According to ML-r2SCAN+rVV10, P4/mmm FePd(001) on a R3m NiS(10-11) substrate, coincidence cell 3 (remark: this method failed a lab check) has a work of separation of 3.12 J/m².

According to ML-r2SCAN+D3, amorphous As16Ga10Si6Sb52Te16 (remark: a learned potential made the glass) has a formation energy of -0.02 eV/atom.

At the ML-r2SCAN+rVV10 level, amorphous Hf85Ta15 oxide (remark: a learned potential made the glass) shows a formation energy of -3.63 eV/atom.

At the ML-r²SCAN level, the (210) surface of CaSc2O4 (Pnma) shows an ionization potential of 5.64 eV.